Surrogate-model predictions

ML-predicted r2SCAN+rVV10 gives trigonal nickel ditelluride (0001) on monoclinic molybdenum dioxide (10-1) an ideal work of separation of 0.35 J/m^2. ML-predicted r2SCAN+rVV10 gives Cmcm Sr3Sn2O7(100) on P-3m1 SrMg2Sb2(0001) an ideal work of separation of 1.23 J/m^2.